Estimated by a model fitted to DFT

Fm-3m Pb(100) on Pnma Co2Si(100) by surrogate r²SCAN+rVV10 => interface separation energy 2.66 J/m^2